Rough figures, taken from calculations and perturbed at random

4H-SiC (space group P63mc), B at a C site next to a Mg_Si substitution | approximate HSE06 (remark: B_C–Mg_Si can rearrange into a lower defect) | binding energy of the pair in charge state -1 1.87 eV
zinc-blende GaAs (space group F-43m), Cu on Ga's site next to interstitial H | approximate HSE06 | binding energy evaluated at mid-gap 1.31 eV
ZnS (space group F-43m), mobile interstitial Si in the +4 charge state, zinc-blende | approximate r2SCAN (remark: In r2SCAN a form with the displaced host atom further from the guest, or the host further rearranged, lies up to 0.5 eV below the lowest compact form) | hopping barrier for long-range diffusion (in all three dimensions) 2.45 eV
wurtzite GaN, vacancy-mediated Be_Ga (V_Ga partner) with charge -4 | approximate r2SCAN (remark: The guest and the vacancy have formal charges of one sign, so they may repel, and be kept together only by the definition) | hopping barrier for long-range diffusion (within the (0 0 1) plane) 1.79 eV
zinc-blende CdTe, nearest-neighbor pair of a tellurium vacancy and an As_Te substitution | approximate HSE06 (remark: the host may rearrange around As_Te–v_Te(-1)) | binding energy (Fermi level at the conduction band's bottom) 0.41 eV
beta-Si3N4, complex of the N vacancy and the O-on-N substitution at nearest-neighbour separation | approximate HSE06 (remark: the host may rearrange around O_N(0)) | binding energy (positive if they attract) (O_N(0) + v_N(-1) → O_N–v_N(-1)) 1.51 eV
α-quartz SiO2, Sn at a Si site beside C at an O site | approximate HSE06 (remark: C_O–Sn_Si(+2) may not be converged; the host may rearrange around C_O–Sn_Si(+2)) | transition level below conduction band (+2/0) 4.47 eV
Si2N2O, Ag interstitial [+1], orthorhombic | approximate r2SCAN | migration energy (along [0 0 1]) 0.98 eV
monoclinic HfO2 (space group P21/c), first-neighbour pair formed by one Cu atom in an interstitial position and S substituting for O | approximate HSE06 (remark: a level of S_O–Cu_i may be missing) | energy gain upon S_O(0) + Cu_i(-1) → S_O–Cu_i(-1) 0.77 eV
TiO2 (space group I41/amd), interstitially diffusing Au in the +1 charge state, anatase | approximate r2SCAN | rate-limiting migration barrier (in all three dimensions) 1 eV
diamond cubic Si (space group Fd-3m), complex of Au on the Si site and interstitial C | approximate HSE06 (remark: Au_Si–C_i can rearrange into a lower defect) | binding energy with pair and constituents neutral 1.3 eV
monoclinic ZrO2 (space group P21/c), interstitial F atom next to Al substituting for Zr | approximate HSE06 (remark: Al_Zr–F_i(0) can rearrange into a lower defect; Al_Zr–F_i can rearrange into a lower defect; the host may rearrange around F_i(0); F_i can rearrange into a lower defect) | pair binding energy (Al_Zr(0) + F_i(0) → Al_Zr–F_i(0)) 2.31 eV